ML estimates for possibly hypothetical materials (not first-principles results)

With ML-DFT-r2SCAN, we obtain for SrSiSn2Te2Au2S12 (Cc) an electronic contribution to the dielectric constant of 6.78. Calculations on Ag7 F31 Zr6 (R-3) with ML-DFT-HSE06 yield an estimated band-gap energy of 4.89 eV. With ML-r²SCAN+U and HSE06, we obtain for As1 Co1 H1 O5 Zn1 (P-1) an electronic contribution to the dielectric constant of 3.09. Calculations on Ba and Sc on each other's sites in Ba3Sc2Si3O12 (Ia-3d) (charge: 0) with ML-DFT-r2SCAN yield an E_f (close antisite pair) of 3.64 eV. With ML-DFT-PBEsol, we obtain for Cs8Ce3Cr21Se32 (Pm) an estimated band-gap energy of 0.00 eV. Calculations on a (010) slab of La4 O4 S1 Se2 (Amm2) with ML-DFT-r2SCAN yield an ionization energy of 4.37 eV. With ML-DFT-HSE06, we obtain for Ca1 Ru1 S3 (I4/mcm) an estimated band-gap energy of 0.00 eV. Calculations on As2 Ir5 Sc2 V1 (P4/mbm) with ML-DFT-r2SCAN yield a ΔH_f of -0.72 eV per atom. Calculations on amorphous SiO2/HfO2 with an oxide layer of 75% Ba and 25% Ho with ML-DFT-r2SCAN (remark: a learned potential made the glass; this method failed a lab check; the HfO2 is largely crystalline) yield a threshold-voltage change (ΔV_TH) of -1.149 V. Calculations on β-Al1.5Ga0.5O3/β-In0.25Ga1.75O3 on β-Ga2O3(010) with an ML model of a dielectric-dependent hybrid with spin–orbit coupling (remark: this method failed a lab check) yield a valence band offset (β-Al1.5Ga0.5O3 relative to β-In0.25Ga1.75O3) of -0.08 eV. Calculations on amorphous SiO2/HfO2 with an oxide layer of 75% Ga and 25% Ho with ML-DFT-r2SCAN (remark: a learned potential made the glass; this method failed a lab check; the HfO2 is largely crystalline) yield a threshold-voltage change (ΔV_TH) of -0.020 V. With ML-DFT-HSE06, we obtain for a (0001) slab of O2 Se1 Y2 (P6_3/mmc) (from the bulk band edges) an ionization energy of 5.09 eV. With ML-r²SCAN with HSE06 band edges, we obtain for Li replacing Ca (Li_Ca) in Ca6 Hf1 O8 (Fm-3m) (remark: further charges may be stable) a (0/-) thermodynamic transition level above the valence band edge of 1.12 eV. Calculations on InGaP2(110) contacted by Au2Ga with ML-DFT-r2SCAN yield an interfacial energy per unit area (γ_int) of 0.41 J/m2. With ML-DFT-r2SCAN, we obtain for Mg23 Th6 (Fm-3m) an estimated band-gap energy of 0.00 eV. Calculations on Ca2 Cu1 Mg2 Sb4 Zn1 (P2) with ML-DFT-HSE06 yield an estimated band-gap energy of 0.00 eV. Calculations on 1L h-BN supported on ZrTe2 with ML-r²SCAN+rVV10 with HSE06 band edges (remark: this method failed a lab check) yield an E_c − E_F at the interface of 3.85 eV. Calculations on Ba9SiBO27 (R-3c) with ML-DFT-r2SCAN yield a clamped-ion permittivity ε_∞ computed with the r2SCAN functional of 3.80. Calculations on cubic Nb(110) on tetragonal ZnCN2(110) with ML-r²SCAN+rVV10 (remark: this method failed a lab check) yield a work of separation of 1.84 J/m2. Calculations on a (101) slab of Ge4 In3 La2 (Cmce) with ML-DFT-r2SCAN yield an electron work function of 3.82 eV. Calculations on the CaZrO3–Sr0.5Ba0.5ZrO3 heterointerface, (001) orientation, at the in-plane lattice constant of NdGaO3 with an ML model of a dielectric-dependent hybrid with spin–orbit coupling (remark: this method failed a lab check) yield a valence band offset (CaZrO3 relative to Ba0.5Sr0.5ZrO3) of 0.00 eV. Calculations on a neutral missing C atom (v_C) in Al1 C1 Pr3 (Pm-3m) (under carbon-rich conditions) with ML-DFT-r2SCAN yield an E_form of 0.50 eV. With ML-DD-RSH-CAM with spin-orbit coupling, we obtain for Ag1 Ba1 F1 Se1 (P4/nmm) an estimated band-gap energy of 2.85 eV. Calculations on a (10-14) slab of Ge1 La2 S1 (R-3m) with ML-r²SCAN+rVV10 yield an electron work function of 3.48 eV.